Wherever a method is named below, the value is a machine-learned estimate of what it would give, not a calculation or measurement. Some random noise has been added.

Density functional theory with ML-HSE06 puts the pairwise binding energy for one Pd atom in place of a host Ge atom directly beside interstitial S in SiGe (F-43m) (remark: all defects neutral) at 1.4 eV.
Q: What is the ML-HSE06 binding energy (neutral pair relative to its separate neutral parts, positive if bound) for the nearest-neighbour pair of Cu on the Si sublattice and substitutional Sb on the Si site in SiGe? A: 1.4 eV.
Our ML-HSE06 estimate of the pair binding energy for interstitial vanadium adjacent to a single Zn atom replacing Ge in SiGe (F-43m) (remark: all defects neutral) is 2.01 eV.
This section concerns a defect pair in SiGe (F-43m) with Pt at a site normally held by Ge next to one Fe atom in an interstitial position, whose pair dissociation energy (energy needed to split the neutral pair into isolated neutral defects) in ML-HSE06 is about 2.0 eV.
Applied to a defect pair in SiGe, ordered as zinc blende (the real alloy is random) with Ta substituting for Si next to Bi on the Si sublattice (remark: all defects neutral), ML-HSE06 gives the defect-defect binding energy as 0.70 eV.
Result for Pd occupying one Si site with interstitial Zr as its nearest neighbour in SiGe, ordered as zinc blende (the real alloy is random), ML-HSE06 level, complex binding energy (sum of the two neutral formation energies minus that of the neutral pair): 2.21 eV.
Our ML-HSE06 estimate of the binding energy for the Pt interstitial and the W_i defect on neighbouring sites in SiGe (F-43m) (remark: all defects neutral) is 1.0 eV.
[ML-HSE06] The binding energy for SiGe, ordered as zinc blende (the real alloy is random) with Pt occupying one Si site sitting right next to Sc at a site normally held by Ge (remark: all defects neutral) is 1.93 eV.
ML-HSE06 defect-defect binding energy for the Cr_i defect paired with vanadium on the Ge sublattice at nearest-neighbour distance in Ge (Fd-3m) (remark: all defects neutral): about 2.5 eV.
If ML-HSE06 is used for a vacancy whose nearest neighbours include three Ge in silicon with an interstitial N atom attached, the resulting incremental binding energy (separate cluster and interstitial minus the combined complex, all neutral) is 3.52 eV.
